Approximate values from a learned model for possibly hypothetical materials (not simulated directly)

When non-crystalline Hf0.64Al0.19Ti0.17O1.9 is calculated with ML-r²SCAN+rVV10 (remark: a learned potential made the glass), the elastic modulus is 148 GPa.

We ran ML-r²SCAN+rVV10 with HSE06 band edges on YVO4 (100) with a Cu (111) overlayer and found that its Schottky barrier to the conduction band is 0.37 eV.

When non-crystalline In0.84Sn0.13Zr0.03O1.58 is calculated with ML-r²SCAN+rVV10 (remark: a learned potential made the glass), the elastic modulus is 112 GPa.

We ran ML-DD-RSH-CAM on Ta-site W (WTa) in Ca4Ta2O9 (P2_1/c, No. 14) (remark: further charges may be stable) and found that its (+1/0) charge transition level above the VBM is 4.68 eV.

When In0.3125Ga0.6875As0.75P0.25/AlAs on GaAs(001) is calculated with ML-HSE06+SOC (remark: this method failed a lab check), the conduction band offset (AlAs relative to In0.3125Ga0.6875As0.75P0.25) is 0.25 eV.

When In12Bi11Au3Se26S10 (Cmmm, No. 65) is calculated with ML-r²SCAN+rVV10, the estimated VBM–CBM gap is 0.42 eV.

We ran ML-DFT-r2SCAN on the Co2NiGa3(102) surface (P4/mmm, No. 123) and found that its work function Φ is 4.66 eV.

When a neutral vacant O site (VO) in Y3CoPtO3 (R-3m, No. 166) (oxygen chemical potential at its upper limit) is calculated with ML-r²SCAN+rVV10, the formation energy E_f is 6.27 eV.

We ran ML-HSE06+SOC on GaAs0.125Sb0.875/In0.125Ga0.875As on GaAs(001) (remark: this method failed a lab check) and found that its valence band offset (GaAs0.125Sb0.875 relative to In0.125Ga0.875As) is 0.99 eV.

When Ba2CuSn3Bi4P (P-3m1, No. 164) is calculated with ML-r²SCAN, quasi-harmonic to first order, the mean linear thermal expansion coefficient at 300 K from r2SCAN is 15.8 ppm/°C.

When Zr2NiSi2 (C2/m, No. 12) is calculated with ML-DFT-r2SCAN, the unscreened plasma frequency is 2.80 eV.

We ran ML-r²SCAN with HSE06 band edges on Mg2La on an AlGaN2 (10-10) substrate (remark: this method failed a lab check) and found that its Schottky barrier to the conduction band is 1.69 eV.

We ran ML-DFT-r2SCAN on amorphous Ni53Nb39Ge8 (remark: a learned potential made the glass; the modulus is about 15% above a fully relaxed glass's) and found that its elastic modulus is 137 GPa.

When the Sr3HfO5(111) surface (Fm-3m, No. 225) is calculated with ML-DFT-r2SCAN, the IP is 3.66 eV.

When ML α-In2Se3 (octahedral In down) in contact with HfSiS is calculated with ML-r²SCAN+rVV10, the unrelaxed work of separation W_sep is 0.33 J/m^2.

We ran ML-DFT-r2SCAN on Al2In3Ga2W2Se11 (P-6) (at 300 K) and found that its isotope-pure lattice thermal conductivity (LTC) is 3.08 W/m-K.

When Rb2HfBr6 (P-31m, No. 162) is calculated with ML-r²SCAN+rVV10, the electron effective mass m* is 4.1 mₑ.

When SrRh2Ge2 (I4/mmm, No. 139) is calculated with ML-DFT-r2SCAN, the bulk resistivity at room temperature is 15.6 μΩ cm.

We ran ML-DFT-r2SCAN on an AuCu/HfO2 gate stack (remark: a learned potential made the glass) and found that its unrelaxed work of separation is 0.93 J/m^2.

We ran ML-r²SCAN with HSE06 band edges on RuSb on AlGaN2(10-10) (remark: this method failed a lab check) and found that its Schottky barrier to the conduction band is 2.11 eV.

We ran ML-DFT-r2SCAN on Pb3BiAuS5 (Cm, No. 8) and found that its compression modulus is 36.4 GPa.

When Al3Ni2B2C3 (I4/mmm) is calculated with ML-DFT-r2SCAN, the orientation-averaged linear expansion coefficient α(300 K) is 6.9 ppm/°C.

We ran ML-DFT-r2SCAN on Si4B12O13 (P-3m1) and found that its shear modulus is 60 GPa.

We ran ML-DFT-r2SCAN on Ti9V9Zn17Ga37 (Immm) and found that its unscreened plasma frequency is 1.92 eV.